Predictions of a model fitted to DFT for possibly hypothetical materials (not calculations)

We ran ML-RPBE on the (210) surface of Zr2CuAu (Pmma) and found that its adsorption energy of N by RPBE is -2.18 eV.

When the (10-13) facet of BNaSi (P63/mmc, No. 194) is calculated with ML-RPBE, the adsorption energy of H by RPBE is -0.45 eV.

When the (131) facet of CdLi2S2Se2Sn (Fmmm, No. 69) is calculated with an ML model of the study of adsorption in HSE06+D4 (starting from r²SCAN's structures), the adsorption energy of H by HSE06+D4 is -0.01 eV.

We ran ML-RPBE on the (100) facet of AlNbO4 (I41/amd, No. 141) and found that its adsorption energy of H by RPBE is 0.47 eV.